Surrogate-model predictions

When a cubic Pd (111)/trigonal GaPO₄ (101̄0) stack is calculated with ML-estimated r2SCAN+rVV10 (remark: this method failed a lab check: work of separation), the work of separation is 0.8 J m-2.

When a tetragonal Nb₅Se₄ (110)/tetragonal ZrSiSe (001) stack is calculated with ML-estimated r2SCAN+rVV10, the work of separation is 0.67 J m-2.

We ran ML-estimated r2SCAN+rVV10 on an orthorhombic Cu₂SnTe₃ (101)/tetragonal HfO₂ (101) stack (remark: this method failed a lab check: work of separation) and found that its work of separation is 0.63 J m-2.

We ran ML-estimated r2SCAN+rVV10 on a cubic AlP (110)/cubic YPtSb (110) stack and found that its work of separation is 1.23 J m-2.